Predictions of a model fitted to DFT for materials that may not exist (not calculations)

Compound; Symmetry; Case; Theory; Remark; Result
Y2Pu5P7; I4/mmm; -; ML-r2SCAN; -; predicted bandgap energy 0.00 eV
AgSr2AlSe4; Cm; neutral Se vacancy, Se-rich; ML-r²SCAN+rVV10; -; formation energy E_f 2.26 eV
interface between Lu0.9Ti0.1O1.55 and Ge; -; -; ML-r²SCAN with hybrid band edges; "a learned potential made the glass; this method failed a lab check"; CBM of the insulator relative to the semiconductor 2.68 eV
(110) ScW5Mo6 surface; Immm; -; ML-r2SCAN; -; vacuum work function 4.02 eV